Source of all values: a machine-learned model estimating the named method's output, not calculations or measurements. Some random noise has been added.

In the estimated r2SCAN description of S on a host lattice site at the interface of NiSi (MnP type) on Ge(110) (remark: an idealized interface), the segregation energy per atom (most stable interface position minus a position inside the semiconductor) is -1.9 eV.
Our estimated r2SCAN estimate of the interface segregation energy for the Hf interstitial sitting between the amorphous ScTaO4 film and the Si(001) surface (remark: an idealized interface; a learned potential made the glass) is about -3.1 eV.
When a single C atom replacing Si at the junction of Hf2Pd and Si(001) (remark: an idealized interface) is treated with estimated r2SCAN, the bulk-to-interface segregation energy is -1.9 eV.
The estimated r2SCAN functional places the segregation energy for the Pd_i defect at the interface between NiSi and Ge(001) (remark: an idealized interface) at -2.21 eV.
For an extra B atom between lattice sites located at the Si(001)/amorphous SiO1.22N0.52 boundary (remark: an idealized interface; a learned potential made the glass), we find the estimated r2SCAN segregation energy (dopant energy at the best interface site minus that inside the semiconductor) to be -2.34 eV.
Note that the estimated r2SCAN segregation energy (minimum dopant energy over interface sites minus its energy within the semiconductor) for amorphous Zr0.9Y0.1O1.95 on Si(001) with an interstitial Ru atom at the interface (remark: an idealized interface; a learned potential made the glass) is -0.02 eV.
[estimated r2SCAN] The interface segregation energy for the Ni_i defect at the boundary between Ge(001) and a film of RhGe (remark: an idealized interface) is -2.2 eV.
In the case of substitutional Ge on the Si site at the buried interface of Sc (hcp)-covered Si(001) (remark: an idealized interface), the segregation energy (best interface site versus semiconductor bulk, negative values favour pile-up) from estimated r2SCAN is -0.13 eV.
